Predictions of a model fitted to DFT (not calculations):

BaGaF₅ [P2₁2₁2₁, No. 19], point defect Si_Ga by ML-r²SCAN with HSE06 band edges (remark: further charges may be stable) -> transition level above valence band (+1/0) 6.89 eV